A fitted model's guesses for known or invented materials.

Calculations on osmium replacing vanadium in VNa$_3$O$_4$ (P1) (growth conditions most conducive to defect formation) with ML-r²SCAN with HSE06 band edges (remark: further charges may be stable) yield an E$_{form}$ (E$_F$ at midgap) of 1.24 eV.
Calculations on a dilute Zn solute in Zr (I4/mmm) with ML-r2SCAN yield a ΔH$_{sol}$ (elemental solute reference) of -0.17 eV.
Calculations on the InGaAs (In content 93.75%)/InGaAs (In content 12.5%) heterojunction, (001) orientation, at the in-plane lattice constant of AlAs$_{0.5}$Sb$_{0.5}$ with ML-HSE06+SOC (remark: this method failed a lab check) yield a barrier height for holes going from In$_{0.9375}$Ga$_{0.0625}$As to In$_{0.125}$Ga$_{0.875}$As of -0.04 eV.
With ML-r2SCAN, we obtain for ZnCa$_4$O$_5$ (I4/m) (temperature: 300) a directionally averaged lattice thermal conductivity κ$_l$ at 300 K for a monoisotopic composition (Peierls–Boltzmann equation, r2SCAN) of 2.93 W/mK.